Estimates, from a fitted model

For each compound: ML-estimated coefficient of thermal expansion [×10⁻⁶ K⁻¹]; ML-estimated formation enthalpy [eV/atom]; ML-estimated melting point [K]; ML-estimated modulus of compression [GPa]
CaFeGe<sub>2</sub>O<sub>6</sub> | 10.4 -2.22 1507 108
Mn2FeH6 | 17.7 -0.12 1062 79
Mo<sub>0.98</sub>V<sub>0.02</sub> | 5.4 -0.03 2798 262
Zr<sub>2</sub>Al<sub>0.151</sub>In<sub>0.008</sub>N<sub>0.721</sub> | 8.1 -1.14 2160 145
CrAgTe<sub>2</sub> | 11.4 -0.32 1119 45.6
C<sub>18</sub>H<sub>4</sub>Ba<sub>12</sub>N | 14.4 -0.30 1269 37.4
CrPdCoFe | 14.1 -0.04 1460 158
Ba<sub>2</sub>SmNb<sub>0.9</sub>P<sub>0.1</sub>O<sub>6</sub> | 7.9 -3.37 2508 138
Ti<sub>2</sub>AlC<sub>0.26</sub>N<sub>0.74</sub> | 8.4 -1.10 2302 167
PbHf<sub>2</sub>Gd<sub>2</sub>O<sub>8</sub> | 7.6 -3.39 2181 145
Zr2SeB | 8.2 -1.25 2263 140
Hf<sub>3</sub>GeC<sub>2</sub> (P6<sub>3</sub>/mmc) | 7.4 -1.01 2921 201
LaO<sub>3</sub>Rb<sub>3</sub> | 19.9 -2.19 1200 35.7
Cu<sub>2</sub>La<sub>2</sub>CaS<sub>6</sub> | 14.3 -1.73 1423 65
CoFe<sub>3</sub>SiTeSe<sub>2</sub> | 14.4 -0.30 1170 61
K<sub>0.97</sub>Li<sub>0.03</sub>I | 41.8 -1.69 903 12.4
Ni<sub>0.09</sub>Zn<sub>0.91</sub>O | 5.6 -1.75 1955 144
Cd<sub>2</sub>FO<sub>4</sub>Sb | 10.7 -1.70 1545 119
AgYb<sub>5</sub>S<sub>8</sub> (Fd-3m) | 9.4 -1.87 1705 79
Ni0.65Zn0.35O | 11.5 -1.43 1905 184
Na<sub>0.94</sub>Ti<sub>0.51</sub>Ni<sub>0.49</sub>O<sub>2</sub> | 12.1 -2.33 1628 110
WSc<sub>2</sub>O<sub>6</sub> | 5.9 -3.18 2271 190
LaSb0.82Bi0.18Te | 14.4 -1.39 1728 60
SnTi<sub>3</sub> | 11.6 -0.38 1765 111
Cr1.94Ir0.06O3 (R-3c) | 7.1 -2.29 2350 233
ReF4 | 19.7 -2.12 668 29.3
Ga2TcO5 | 8.6 -1.98 1677 173
Mn2Sb0.91P0.09 | 29.2 -0.13 1172 56
Li6AsO5Cl | 21.1 -2.14 1312 59
Y<sub>2.63</sub>Ca<sub>0.37</sub>GaO<sub>6</sub> (Cmc2<sub>1</sub>) | 9.7 -3.48 2162 146
MgCa<sub>9</sub>BaSi<sub>8</sub>O<sub>27</sub> | 9.2 -3.40 1809 103